Estimates, from a fitted model

compound | ML-estimated room-temperature thermal conductivity [W/(cm K)]
Ba₂Pd 0.025
Cl₆Cs₂I₂K₂Mn 0.0048
Rb₃S₁₁Sb₇Te 0.0064
MnNbO₆Sr₂ 0.025
AgLiS 0.012
Tl2Ge2O5 0.019
AsCdPSn 0.045
Sr2Ca2P2Br4O19 0.013
Cr₁.₈Sb₀.₂Se₃ 0.021
BiRuV 0.074
Zr₀.₉₂Y₀.₀₈O₁.₉₂₆ 0.035
CsTe2Bi 0.0057
Hf0.96O2Zr0.04 0.065
Rb2TiW3O12 0.014
Tb₀.₉₃Nd₀.₀₇ScO₃ 0.023
Ba₄Co₃ErO₁₀ (No. 8) 0.017
Ge₂HfSe₆ (No. 146) 0.013
KRb2PrC4O10 0.012
Tb2Zr2O7 0.020
YAlSe3 0.013
O₇Sc₀.₃₆Si₂Yb₁.₆₄ 0.039
NiPrSb 0.073
HfNiS 0.061
Co₂MgMnO₄ 0.057